Estimated by a model fitted to DFT

{"compound": "monoclinic HfO2", "system": "nearest-neighbor pair of Ni at a Hf site and N replacing an O atom", "method": "estimated HSE06", "defect-pair binding energy for N_O(+4) + Ni_Hf(+1) → N_O–Ni_Hf(+5) [eV]": 1.84}
{"compound": "SiGe, ordered as zinc blende (the real alloy is random)", "system": "complex of substitutional Sn on the Si site and N substituting for Ge at nearest-neighbour separation", "method": "ML-estimated HSE06", "energy gain upon N_Ge(-1) + Sn_Si(0) → N_Ge–Sn_Si(-1) [eV]": 0.66}
{"compound": "monoclinic ZrO2", "space_group": "P21/c", "system": "Ga on Zr's site next to a vacancy of Zr", "method": "ML-estimated HSE06", "binding energy for E_F pinned at mid-gap [eV]": -0.16}
{"compound": "wurtzite ZnO", "space_group": "P63mc", "system": "As-on-Zn substitution as a nearest neighbour of one Ge atom in place of a host Zn atom", "method": "surrogate HSE06", "binding energy (attraction positive) for As_Zn(+3) + Ge_Zn(+2) → As_Zn–Ge_Zn(+5) [eV]": -2.33}
{"compound": "4H-SiC", "system": "complex of fluorine on the carbon site and a silicon atom at an interstitial site", "method": "estimated HSE06", "association energy for F_C(0) + Si_i(-1) → F_C–Si_i(-1) [eV]": 5}
{"compound": "α-quartz SiO2", "system": "Sc on Si's site next to Sn on Si's site", "method": "ML-HSE06", "binding energy (positive if they attract) (Sc_Si(-1) + Sn_Si(0) → Sc_Si–Sn_Si(-1)) [eV]": -0.12}
{"compound": "α-GaN", "system": "first-neighbour pair formed by one C atom in place of a host N atom and F occupying one N site", "method": "ML-predicted HSE06", "binding energy (attraction positive) for C_N(-1) + F_N(+2) → C_N–F_N(+1) [eV]": 1.12}
{"compound": "litharge-type SnO", "system": "nearest-neighbor pair of substitutional sodium on the tin sublattice and chlorine replacing an oxygen atom", "method": "ML-HSE06", "E_B (neutral) [eV]": 1.06}
{"compound": "hexagonal BN", "system": "interstitial Fe atom with Li at an interstitial site as its nearest neighbour", "method": "estimated HSE06", "binding energy with pair and constituents neutral [eV]": 1.63}
{"compound": "β-Si3N4", "system": "V_N-O_i pair", "method": "ML-HSE06", "complex binding energy with E_F at mid-gap [eV]": 4.08}
{"compound": "θ-Al2O3", "system": "nearest-neighbour pair of N at a site normally held by O and Li at an interstitial site", "method": "ML-HSE06", "binding energy (Fermi level at the conduction band's bottom) [eV]": 0.5}
{"compound": "C", "space_group": "Fd-3m", "system": "S_C-Li_i pair", "method": "estimated HSE06", "energy released by the reaction S_C(0) + Li_i(0) → S_C–Li_i(0) [eV]": 2.78}